Rough figures, taken from calculations and perturbed at random

compound	symmetry	system	method	remark	result
alpha-Al<sub>2</sub>O<sub>3</sub>	R-3c, no. 167	oxygen vacancy defect neighboring lanthanum at the aluminum position	approximate HSE	-	binding energy of the complex for Fermi level in the middle of the gap (positive means attraction) 2.35 eV
hexagonal BeO	P6<sub>3</sub>mc, no. 186	ruthenium diffusing interstitially, wurtzite, +1 charge state, unpaired electrons: 1	approximate r²SCAN	-	energy barrier for migration within the (0 0 1) plane 1.45 eV
4H-SiC	-	sulfur at the carbon position neighboring oxygen at the carbon position	approximate HSE	O_C–S_C(+4) may not be converged	(4+/2+) thermodynamic transition level above the valence band edge 0.54 eV
wurtzite GaN	-	oxygen at the nitrogen position neighboring cadmium at the gallium position	approximate HSE	-	binding energy of the complex for neutral defects (positive means attraction) 3.41 eV
baddeleyite (ZrO<sub>2</sub>)	-	niobium at the zirconium position neighboring lanthanum at the zirconium position	approximate HSE	-	binding energy of the complex for (La<sub>Zr</sub>–Nb<sub>Zr</sub>)′′ from La<sub>Zr</sub>′ + Nb<sub>Zr</sub>′ (positive means attraction) -0.21 eV
o-HfO<sub>2</sub>	Pca2<sub>1</sub>, no. 29	oxygen vacancy defect neighboring fluorine at the oxygen position	approximate HSE	-	binding energy of the complex for Fermi level at the host's own trapped hole's level (positive means attraction) -0.53 eV
monoclinic ordered Hf<sub>0.5</sub>Zr<sub>0.5</sub>O<sub>2</sub>	Pc, no. 7	oxygen vacancy defect neighboring nitrogen at the oxygen position, ordered alloy phase	approximate HSE	a level of N_O–v_O may be missing	binding energy of the complex for (N<sub>O</sub>–Vac<sub>O</sub>)′′ from N<sub>O</sub>′ + Vac<sub>O</sub>′ (positive means attraction) -0.57 eV
c-Si	-	substitutional indium neighboring substitutional aluminum	approximate HSE	-	binding energy of the complex for neutral defects (positive means attraction) 1.28 eV
cubic BN	F-43m, no. 216	carbon at the nitrogen position	approximate HSE	-	(1+/0) thermodynamic transition level above the valence band edge 0.16 eV
diamond-cubic Ge	-	substitutional tin neighboring substitutional nitrogen	approximate HSE	-	(1+/0) thermodynamic transition level above the valence band edge 0.61 eV
zinc-blende SiGe	F-43m	B on Si's site next to interstitial O, an ordered alloy	approximate HSE	B_Si(-1) can rearrange into a lower defect	binding energy of the complex for Fermi level at the conduction band minimum (positive means attraction) 0.15 eV
zinc-blende GaAs	-	hydrogen interstitial neighboring beryllium at the gallium position	approximate HSE	-	binding energy of the complex for Fermi level in the middle of the gap (positive means attraction) 0.58 eV
beta-Si<sub>3</sub>N<sub>4</sub>	-	titanium at the silicon position neighboring magnesium at the silicon position	approximate HSE	-	binding energy of the complex for neutral defects (positive means attraction) 0.75 eV
Si2N2O	Cmc21	N vacancy	approximate HSE	v_N(0) can rearrange into a lower defect; v_N can rearrange into a lower defect	(0/1-) thermodynamic transition level above the valence band edge 4.37 eV
cubic In<sub>2</sub>O<sub>3</sub>	-	oxygen interstitial neighboring tin at the indium position	approximate HSE	-	binding energy of the complex for (Sn<sub>In</sub>–O<sub>i</sub>)<sup>•</sup> from Sn<sub>In</sub><sup>•</sup> + O<sub>i</sub><sup>×</sup> (positive means attraction) -0.56 eV
LaAlO3	R-3c	Pd migration by the interstitial mechanism, rhombohedral, charge 0	approximate HSE	-	ΔE<sub>m</sub> for 3D migration 0.63 eV
α-quartz SiO2	P3221	C on Si's site next to Ge on Si's site	approximate HSE	-	(1+/0) thermodynamic transition level above the valence band edge 0.72 eV
hexagonal GeO<sub>2</sub>	-	hydrogen interstitial neighboring phosphorus at the germanium position	approximate HSE	-	binding energy of the complex for (P<sub>Ge</sub>–H<sub>i</sub>)<sup>••</sup> from P<sub>Ge</sub><sup>•</sup> + H<sub>i</sub><sup>•</sup> (positive means attraction) -1.11 eV
wurtzite AlN	P63mc	C on N's site next to a vacancy of N	approximate HSE	-	binding energy of the complex for (C<sub>N</sub>–Vac<sub>N</sub>)<sup>•••</sup> from C<sub>N</sub><sup>×</sup> + Vac<sub>N</sub><sup>•••</sup> (positive means attraction) 0.38 eV
anatase (TiO<sub>2</sub>)	-	nitrogen at the oxygen position neighboring nitrogen at the oxygen position	approximate HSE	a level of N_O–N_O may be missing	binding energy of the complex for (N<sub>O</sub>–N<sub>O</sub>)<sup>••••</sup> from N<sub>O</sub>′ + N<sub>O</sub><sup>•••••</sup> (positive means attraction) 4.29 eV